| compound | space group | case | method | result |
|---|---|---|---|---|
| (20-1) Cu3AlAs2 surface | No. 12 | - | ML-BEEF-vdW, on RPBE's structures | adsorption energy ΔE_O calculated with the BEEF-vdW functional -0.3 eV |
| (101) YTi4P6 surface | No. 63 | - | an ML model of the study of adsorption in HSE06 (starting from r2SCAN's structures) | DFT-HSE06 adsorption energy of atomic hydrogen -0.5 eV |
| Hf4AgN2 | Cmcm | (010) surface | ML-RPBE | hydrogen adsorption energy calculated with the RPBE functional -0.9 eV |
| MgTaNbO6 | P-421m | (100) surface | ML-RPBE | RPBE-calculated adsorption energy E_ads for CO -0.4 eV |
| (001) Cr2Ag5Se5S5 surface | No. 87 | - | ML-RPBE | oxygen adsorption energy calculated with the RPBE functional 1.6 eV |
| (11-20) Ba2NiTiO6 surface | No. 160 | - | ML-r2SCAN | F adsorption energy (r2SCAN) 0.0 eV |
| (331) ScCo2Al surface | No. 225 | - | ML-r2SCAN | H adsorption energy (r2SCAN) -1.1 eV |
| (110) KCu2O2 surface | No. 74 | - | ML-r2SCAN | Cl adsorption energy (r2SCAN) -1.0 eV |
| (101) Y5ScZn4 surface | No. 113 | - | an ML model of the study of adsorption in HSE06+D4 (starting from r2SCAN's structures) | ΔE_ads of C (HSE06-D4) 1.2 eV |
| (011) SrGa4O7 surface | No. 1 | - | ML-RPBE | hydrogen adsorption energy calculated with the RPBE functional 0.0 eV |
| CaNi5 | Pnma | (100) surface | an ML model of the study of adsorption in HSE06 (starting from r2SCAN's structures) | OH adsorption energy (HSE06) -1.3 eV |
| (10-14) NiGa surface | No. 166 | - | an ML model of the study of adsorption in HSE06 (starting from r2SCAN+rVV10's structures) | DFT-HSE06 adsorption energy of atomic hydrogen -0.4 eV |
| (100) ordered Mg0.1875Zn0.0625Cd0.75Te surface | No. 215 | - | ML-RPBE | RPBE-calculated adsorption energy E_ads for OOH 4.0 eV |
| MgMn4Rh5 | P4/mmm | (113) surface | ML-RPBE | sulfur adsorption energy calculated with the RPBE functional -2.1 eV |
| (112) AuPt surface | No. 141 | - | ML-RPBE | oxygen adsorption energy calculated with the RPBE functional 1.8 eV |
| Mg4SrO5 | C2/m | (010) surface | an ML model of the study of adsorption in HSE06+D4 (starting from r2SCAN's structures) | ΔE_ads of F (HSE06-D4) 0.3 eV |
| (10-12) Rb2SrCa6 surface | No. 164 | - | an ML model of the study of adsorption in HSE06+D4 (starting from r2SCAN's structures) | E_ads of CO (HSE06+D4) -1.5 eV |
| (10-10) Mn2AlC surface | No. 194 | - | ML-r2SCAN | S adsorption energy (r2SCAN) -1.9 eV |
| (10-1) BeNbTe2 surface | No. 11 | - | ML-RPBE | hydrogen adsorption energy calculated with the RPBE functional 0.2 eV |
| (102) Mg15Ti17Ga2Sn2 surface | No. 121 | - | ML-RPBE | RPBE-calculated adsorption energy E_ads for NH -1.7 eV |
| (113) CaMn3Al9 surface | No. 12 | - | ML-RPBE | RPBE-calculated adsorption energy E_ads for CH3 0.5 eV |
| (11-21) LuInRh surface | No. 189 | - | ML-r2SCAN | F adsorption energy (r2SCAN) -2.4 eV |
| SrBa3GeSi | P21/m | (20-1) surface | an ML model of the study of adsorption in HSE06+D4 (starting from r2SCAN's structures) | ΔE_ads of S (HSE06-D4) -2.9 eV |
| (110) RbPd2Rh2O8 surface | No. 84 | - | ML-RPBE | oxygen adsorption energy calculated with the RPBE functional 2.7 eV |
| ScNiBN | P4/nmm | (112) surface | an ML model of the study of adsorption in HSE06+D4 (starting from r2SCAN's structures) | ΔE_ads of H (HSE06-D4) -0.9 eV |
| (100) RuGe surface | No. 198 | - | an ML model of the study of adsorption in HSE06 (starting from r2SCAN's structures) | DFT-HSE06 adsorption energy of atomic hydrogen -0.3 eV |
| (010) NiPdB2 surface | No. 26 | - | ML-r2SCAN | adsorption energy of H2O calculated with the r²SCAN functional -0.5 eV |
| Ti3Pd2Al | Cmmm | (100) surface | ML-r2SCAN | H adsorption energy (r2SCAN) -0.9 eV |
| (11-2) Ru7Te3 surface | No. 12 | - | ML-RPBE | RPBE-calculated adsorption energy E_ads for OH 0.4 eV |
| (100) Sc3InN surface | No. 221 | - | ML-RPBE | sulfur adsorption energy calculated with the RPBE functional -3.7 eV |
| (110) KNb2O5 surface | No. 63 | - | ML-RPBE | hydrogen adsorption energy calculated with the RPBE functional 0.0 eV |
| (001) Ni5ZrAl4 surface | No. 123 | - | ML-RPBE | hydrogen adsorption energy calculated with the RPBE functional -0.6 eV |